Estimated by a model fitted to DFT

* alpha-aluminum oxide (R-3c, No. 167), Cr_i-Mn_i pair: estimated HSE (remark: shallow levels aren't counted) trap level Et − Ev (1+/0) 5.7 eV
* HfO2 (Pca21), Nb on Hf's site next to Ta on Hf's site: ML-estimated HSE (remark: shallow levels aren't counted) trap level Et − Ev (4−/5−) 5.68 eV
* α-quartz silicon dioxide, Ge_Si-P_Si pair: ML-estimated HSE (remark: shallow levels aren't counted) trap level Et − Ev (1+/1−) 5.52 eV
* 3C-silicon carbide (F-43m, No. 216), diffusion of the Co_C-V_C complex, q = +1: surrogate r²SCAN migration barrier 4.73 eV
* baddeleyite (zirconium dioxide), Sc_Zr-Zn_Zr pair: ML-predicted HSE association energy (energy released on pairing) for Sc_Zr′ + Zn_Zr^× ⇌ (Sc_Zr–Zn_Zr)′ 0.53 eV
* c-silicon, Ag_Si-O_i pair: surrogate HSE (remark: shallow levels aren't counted) trap level Et − Ev (0/1−) 0.79 eV
* α-quartz GeO2 (P3121), Zr on Ge's site next to interstitial N: ML-HSE (remark: shallow levels aren't counted) trap level Et − Ev (0/1−) 3.34 eV
* wurtzite aluminum nitride, Fe_Al-W_Al pair: estimated HSE association energy (energy released on pairing) for Fe_Al^× + W_Al^• ⇌ (Fe_Al–W_Al)^• 0.49 eV
* wurtzite beryllia (P63mc, No. 186), diffusion of the Zr_Be-V_Be complex, q = 0: estimated HSE migration barrier 2.45 eV
* diamond (carbon), S_C-Cr_i pair: ML-predicted HSE association energy (energy released on pairing) for S_C^•• + Cr_i^• ⇌ (S_C–Cr_i)^••• -1.59 eV
* ordered crystalline IGZO (P2/m, No. 10), S hopping between interstitial positions, q = -2: ML-HSE migration barrier 1.15 eV
* beta-gallium(III) oxide (C2/m, No. 12), B_Ga-O_i pair: ML-predicted HSE association energy (energy released on pairing) for EF at the CBM 0.63 eV
* ordered Hf0.5Zr0.5O2 (Pc, No. 7), Ge_Zr-Zr_i pair, atomically ordered alloy: ML-HSE association energy (energy released on pairing) for Ge_Zr′′ + Zr_i^•• ⇌ (Ge_Zr–Zr_i)^× 2.2 eV
* cubic boron nitride, Ti_B-H_i pair: ML-estimated HSE (remark: shallow levels aren't counted) trap level Et − Ev (1+/0) 2.74 eV